These calculated values have been blurred a little, so none is exact

Within approximate HSE06, a vacancy on the N sublattice directly beside substitutional P on the N site in wurtzite GaN is found to have a binding energy in the neutral charge state of 1.3 eV.

Within approximate HSE06, Sb on Si's site next to interstitial N in diamond cubic Si (Fd-3m) is found to have an energy lowering upon pairing, Sb_Si(+1) + N_i(0) → Sb_Si–N_i(+1) of 0.39 eV.

Sc in place of one Zr atom paired with interstitial H in monoclinic ZrO2 was studied in approximate HSE06 (remark: the host may rearrange around Sc_Zr(+1)), where its binding energy (positive if they attract) (Fermi level at the host's own trapped hole's level) equals 0.04 eV.

Within approximate HSE06, a Be atom occupying a Ga site paired with S replacing an As atom in CuAu-I ordered InGaAs2 (P-4m2) (an ordered alloy) is found to have a binding energy of the complex formed via Be_Ga(-1) + S_As(+1) → Be_Ga–S_As(0) of 0.05 eV.